Estimated by a model fitted to DFT

silicon, F_i-Ni_i complex; surrogate HSE06; neutral binding energy: 0.21 eV
GaN (P63mc), vacancy-mediated Cl diffusion, wurtzite, on N's site, paired with a vacancy of N, charge +3; estimated r2SCAN; kinetic barrier to long-range diffusion: 3.93 eV
polar orthorhombic HfO2, interstitial Pd [0]; surrogate r2SCAN; energy barrier for diffusion (excluding formation): 1.28 eV
4H-SiC, F on C's site next to Ge on C's site; ML-HSE06; binding energy of the neutral pair: 1.12 eV
α-Al2O3, As_O substitutional defect next to La at a site normally held by Al; ML-HSE06; complex binding energy with E_F at the conduction band's bottom: 0.28 eV
β-Ga2O3, Ge on Ga's site next to interstitial Fe; ML-estimated HSE06; binding energy (positive if they attract) (Ge_Ga(+1) + Fe_i(0) → Ge_Ga–Fe_i(+1)): -0.01 eV
zinc-blende InP, substitutional K on the In sublattice next to P replacing an In atom; surrogate HSE06 (remark: shallow levels aren't counted); transition level above valence band (+1/0): 0.27 eV